Machine-learning estimates for possibly hypothetical materials (not first-principles results).

NiRuRh (C2/m) by ML-r2SCAN → Drude plasma frequency 5.17 eV
BaAl₈Pd₉Pt₉Au (R3̄m) by ML-r2SCAN, from the Fermi surface → directionally averaged Drude plasma energy 3.53 eV